At the ML-r2SCAN+rVV10 level, cubic ZnAl2O4(110)/orthorhombic Sb2S3(100) (remark: this method failed a lab check) shows a work of separation (WoS) of 0.61 J m⁻². According to ML-r2SCAN, the (0001) surface of Tl3Sc5O12 [R3] (from the bulk band edges) has a VBM depth below vacuum of 6.36 eV. At the ML-r2SCAN level, NaTa3O5F [Immm] shows a modulus of rigidity of 98 GPa. At the ML-r2SCANh level, Na3Li3Ga2P4 [P21] shows a total (electronic + ionic) dielectric constant of 13.6.